Rough figures, taken from calculations and perturbed at random

| formula | system | method | remark | pair binding energy (positive = bound) for Al(Hf)• + Si(Hf)• → (Al(Hf)–Si(Hf))•• [eV] |
|---|---|---|---|---|
| monoclinic hafnium(IV) oxide | Al atom occupying a Hf lattice site next to a Si atom occupying a Hf lattice site (AlHf–SiHf) | approximate HSE06 | the host may rearrange around Al_Hf–Si_Hf(+2); the host may rearrange around Al_Hf(+1) | 0.64 |